Estimates, from a fitted model

Columns: ML-estimated formation enthalpy per atom [eV/atom]; ML-estimated polycrystalline bulk modulus [gigapascals]
Dy3Al11: -0.39 80
AgH2NO3: -0.41 21.0
MoI2O2: -1.17 22.3
EuLuO3: -3.71 154
Ba3Yb2O5Br2: -3.22 61
Ce2MnSn3: -0.66 63
Cl5Se (C2/m, #12): -0.37 8.9
BSeCl: -0.56 10.6